ML estimates (not simulated directly):

| compound | symmetry | functional | Fermi velocity vF (rms) [×10⁵ m/s] |
|---|---|---|---|
| Ga4CuPt3Mg2 | P-4m2 | ML-r²SCAN | 7.44 |
| Y2PdSi6 | P6/mmm | ML-r²SCAN | 7.10 |